Estimates from a network trained on simulations for known or invented materials (not first-principles results)

[ML-r2SCAN with HSE06 band edges] digallium trisulfide (space group P61, No. 169), Co_S center (remark: further charges may be stable): transition level above valence band (+1/0) = 1.1 eV
[ML-r2SCAN+rVV10 with HSE06 band edges] As2S3 (space group P-1), P on S's site (remark: further charges may be stable): transition level above valence band (+1/0) = 0.7 eV